Machine-learning estimates for materials that may not exist.

Li3FeF6 in Pna21, fluorine self-interstitial | ML-r²SCAN with HSE06 band edges (remark: further charges may be stable) | acceptor level (0/-) above Ev 2.4 eV
Th2SbTe4As2 in Pnnm, nitrogen replacing tellurium | ML-hybrid DFT (HSE06) (remark: further charges may be stable) | acceptor level (0/-) above Ev 0.0 eV